Rough figures, taken from calculations and perturbed at random.

Approximate r2SCAN meta-GGA | N migration by the interstitial mechanism in WSe2 (P63/mmc, bulk 2H, charge 0, unpaired electrons: 1) | migration barrier within the (0 0 1) plane | 1.6 eV
For the Ge–vacancy pair moving on the Al sublattice in AlAs (aluminum arsenide) (doubly negative), the migration barrier in all three dimensions at the approximate HSE06 hybrid DFT level of theory is about 2.00 eV.
The approximate HSE06 hybrid DFT number for the migration barrier in all three dimensions of the S–vacancy pair moving on the Si sublattice in 3C-silicon carbide (F-43m, singly positive, unpaired electrons: 1) is about 6.5 eV.
Modelling Sn migration by the vacancy mechanism in GeO2 (P42/mnm, rutile, on Ge's site, paired with a vacancy of Ge, charge -4) with approximate HSE06 hybrid DFT, one finds that the ΔEm ([0 0 1] direction) is 3.6 eV.
Our approximate r2SCAN meta-GGA estimate of the migration barrier in all three dimensions for interstitial Li (Li_i) diffusion in GaSb (gallium antimonide) (singly positive) is 0.58 eV.
The approximate HSE06 hybrid DFT migration barrier in all three dimensions for interstitial B (B_i) diffusion in CdTe (cadmium telluride) (triply positive) is 0.95 eV.
Approximate r2SCAN meta-GGA predicts the ΔEm ([0 0 1] direction) for interstitial Sn (Sn_i) diffusion in θ-alumina (C2/m, net charge +4) (remark: r2SCAN's barrier changed by +0.51 eV from the smaller supercell to the larger, so it may not be converged in the cell's size; In r2SCAN a form with the displaced host atom further from the guest, or the host further rearranged, lies up to 0.4 eV below the lowest compact form; The r2SCAN search in 100 sites also met a path whose top is at only about 1.6 eV) to be 2.58 eV.
The approximate r2SCAN meta-GGA prediction for the migration barrier in all three dimensions of the Ru–vacancy pair moving on the Ti sublattice in TiN (titanium nitride) (remark: The lowest form has the vacancy as far from the guest as the definition allows, so they may repel, and be kept together only by the definition) is 3.89 eV.
The table lists the approximate r2SCAN meta-GGA migration barrier in all three dimensions for N migration by the vacancy mechanism in AlAs (F-43m, zinc-blende, on As's site, paired with a vacancy of As, charge -1) as 1.94 eV.
The approximate HSE06 hybrid DFT result for the ΔEm ([0 1 0] direction) of interstitial He (He_i) diffusion in β-gallium oxide (C2/m, net charge 0) is 0.29 eV.
For B migration by the vacancy mechanism in In2O3 (Ia-3, bixbyite, on In's site, paired with a vacancy of In, charge -3), approximate r2SCAN meta-GGA gives the migration barrier in all three dimensions as 2.2 eV.
We consider interstitial As (As_i) diffusion in 4H-silicon carbide (P6_3mc, triply positive), for which the approximate HSE06 hybrid DFT migration barrier within the (0 0 1) plane is 2.23 eV.
For interstitial Co (Co_i) diffusion in bixbyite indium oxide (Ia-3, triply positive) (remark: At the highest saddle the closed shell isn't the lowest electronic state; If the spin changes on the way, to 2 unpaired electrons, the barrier in r2SCAN in the smaller cell could be as low as 1.27 eV; If the spin changes on the way, to 4 unpaired electrons, the barrier in r2SCAN could be as low as 1.04 eV; If the spin changes on the way, to 4 unpaired electrons, the barrier in HSE06 could be as low as 0.83 eV), we find the approximate HSE06 hybrid DFT migration barrier in all three dimensions to be 1.8 eV.
Density functional theory with approximate HSE06 hybrid DFT puts the ΔEm ([0 0 1] direction) for interstitial As (As_i) diffusion in zircon-type ZrSiO4 (I4_1/amd, singly negative) at 0.36 eV.
